# Estimates from a network trained on simulations

ML-r2SCAN+rVV10 predicts that amorphous Nb–Zr–H (36 at.% Nb, 19 at.% Zr and 45 at.% H, ρ = 2.255 g/cm³) (remark: a learned potential made the glass) has a Young's modulus of elasticity of 131 GPa. ML-r2SCAN with hybrid band edges gives amorphous P0.9Er0.1O2.4 on GaN (remark: a learned potential made the glass; this method failed a lab check; 4f levels left out) a conduction band offset (P0.9Er0.1O2.4 relative to GaN) of 4.83 eV. an ML model of a learned potential predicts that amorphous Si-La-Al-O-N (cation ratio Si:La:Al = 72:24:4, N/(N+O) = 0.31) has a mass density (ρ) of 3.71 g/cc. ML-r2SCAN+rVV10 gives monolayer PdSe2 on TiC(100) a rigid work of separation of 0.98 J m⁻².